crystal	symmetry	theory	shear modulus [GPa]
scandium indium antimonide Sc3InSb2	#71	ML-r2SCAN+rVV10	36.8
ordered Hg0.8Mg0.2Se	#62	ML-r2SCAN+rVV10	12.2
uranium platinum silicide U3Pt5Si	#46	ML-DFT-r2SCAN	44.9
InV4GeC2	#187	ML-DFT-r2SCAN	108
HoMnI3Br	P21/c	ML-r2SCAN+rVV10	7.8
Sr-Ag-Pd-Au compound Sr5Ag9Pd5Au4	#164	ML-DFT-r2SCAN	26.5
C5Co3	P63/mcm	ML-DFT (LDA)	136
calcium manganese ruthenium boride Ca2MnRu3B4	#5	ML-DFT-r2SCAN	52
lanthanum manganese molybdenum oxide LaMnMo2O8	#7	ML-r2SCAN+U	38.8
indium rhodium silicide In3RhSi6	#166	ML-DFT-r2SCAN	32.9
Ni-Pd-Ti compound NiPdTi	#129	ML-DFT-r2SCAN	52
Os3IrSe4	Pn-3	ML-DFT-r2SCAN	68
Ag3SeF	#12	ML-DFT-r2SCAN	9.4
CaAsSb2	#2	ML-DFT-r2SCAN	20.7
tungsten iridium silicide W4IrSi	#12	ML-DFT-r2SCAN	151
La-Pt-Sn compound La3PtSn3	#44	ML-DFT-PBEsol	26.8